Estimates, from a fitted model

# ML-estimated elastic constant C44 [GPa]
Cs2NaBiBr6 8.2
SrPr2CuC2O9 35.1
Mg1.7Zn0.3Ge 45.1
TmGa3Fe 56
Rh0.14Pd0.86 83
Pt0.29Ag0.71 49.6
Fe0.72Ni0.28 102
NiGa4 42.1
Si0.99Ge0.01 75
Ho6Hf6Ta4O31 76
Al0.81Y0.19N 89
LuVIr3W 100
Ga0.8593Cu0.91Fe0.156Sn0.0747 51
Sr(HS)2 10.6
InCu5 47.0
Cd0.3Mg0.7Te 12.0
HfTa2 37.4
MnTlPd3F9 23.5
Ir5GeB2 92
tetragonal InAsS4 (space group I-4, tetragonal) 19.3
SmMn6NiSb2P 54
cubic ordered Na0.5Rb0.5F (space group Fm-3m, cubic) 14.5
ScN12 7.2
Eu3Bi5O12 (space group I-43m) 35.5
Fe0.8Mn0.2 129
trigonal GaNO4 (space group P3_121, trigonal) 17.3
Fe2.96Ni1.04 104
Mn0.15Rh0.85 165
Mo3Sb5.4Te1.6 76
Rh5Se4 59
Pd0.6Rh0.4 111
Fe0.9Mn0.1 120